Learned estimates of DFT results for real and hypothetical materials (not first-principles results):

We ran an ML model of a dielectric-dependent hybrid + SOC on SrZrO3/LaAl0.5In0.5O3 on SrZr0.25Ti0.75O3(001) (remark: this method failed a lab check) and found that its valence band offset ΔEv (positive if lower in LaAl0.5In0.5O3) is -0.35 eV.
When amorphous ZrO2-La2O3-Sc2O3 (molar ratio 84.4:11:4.6) is calculated with ML-r²SCAN+rVV10 (remark: a learned potential made the glass), the Young's modulus of elasticity is 125 GPa.
We ran ML-r2SCAN on Tl8InHg2Te5S2 [P-4] and found that its Drude plasma frequency is 1.48 eV.
When Mn2P2S7 [C2] is calculated with ML-r2SCAN, the B0 is 23.7 GPa.
We ran ML-r2SCAN on the (211) surface of ScRuSbO6 [P42nm] (from the bulk band edges) and found that its ionization potential (IP) is 6.00 eV.
We ran ML-PBEsol on Na2CaMgMo6Se9 [P-1] and found that its G is 31.0 GPa.
When the (-111) surface plane of Ag8AlGa7Se8Te8 [P1] is calculated with ML-r2SCAN, the surface energy σ is 0.32 J/m^2.
We ran ML-r²SCAN with hybrid band edges on an a-Be0.7Mg0.3O/GaN stack (remark: a learned potential made the glass; this method failed a lab check) and found that its conduction-band offset ΔEc (Be0.7Mg0.3O1 relative to GaN) is 2.37 eV.